Estimates, from a fitted model

For each compound: ML-estimated band gap [electron volts]; ML-estimated static dielectric constant; ML-estimated linear coefficient of thermal expansion [10⁻⁶ K⁻¹]; ML-estimated formation enthalpy [eV/atom]
Fe(NH2)2 [P21/c] | 2.8 6.9 21 -0.25
SrCdGeTe4 | 1.1 13.3 16 -0.72
KAl3S5 | 4.1 8.5 16 -1.46
La3Te(BrO2)3 | 3.7 14.6 15 -2.78
EuAsS3 [P21/c] | 1.6 13.8 15 -1.16
Na2ZrTeO6 | 3.6 23.0 10 -2.32
Li1.95Na0.05SrGeS4 | 3.8 10.4 17 -1.44
ZrReO4 | 1.2 21.2 4.5 -2.66
ZnO0.74S0.26 | 2.9 8.6 6.0 -1.58
Si3Sb2O9 | 5.0 7.3 9 -2.50
Fe2SmInSe5 | 0.75 19.9 14 -0.93
K2Hg6O7 | 2.3 9.2 20 -0.75
Cs6Al5GaSb4P4 | 1.3 11.4 20 -0.64
SrSc0.92Ga0.08CuS3 [Cmcm] | 2.2 15.9 14 -1.81
Ba3Ag2SnTiO8 | 2.9 25.2 11 -2.41
Sb0.36Bi0.64SI | 1.6 48.6 22 -0.38